Read every value below as a machine-learned estimate of what the stated method would give, not as a calculation or measurement. Some random noise has been added.

For CoAl(110) in contact with MoB₂(10-14) across an interface containing P at 12.8 atoms per nm² (remark: this method has passed no lab check, and failed one on pairs that react), the relaxed work of adhesion at the ML-predicted r2SCAN+rVV10 level of theory is 1.7 J m-2.
The segregation energy (energy change on moving the dopant from inside the semiconductor to its most stable interface site) that ML-predicted r²SCAN assigns to the NiGa/Si(001) heterointerface hosting the Co_i defect (remark: an idealized interface) is about -1.9 eV.
In this work, the segregation energy (dopant energy at the best interface site minus that inside the semiconductor) for an interstitial Ru atom at the interface between TiGa₃ and Si(001) (remark: an idealized interface) at the ML-predicted r²SCAN level is -2.4 eV.
For S-terminated Ti₂SC(0001) covered first with an amount of Mn equivalent to 0.75 ML and then with W(110) (remark: this method has passed no lab check, and failed one on pairs that react), we find the ML-predicted r2SCAN+rVV10 work of adhesion (energy per area to part the interface into relaxed surfaces, leaving the impurity where the energy is lower) to be 3.45 J m-2.
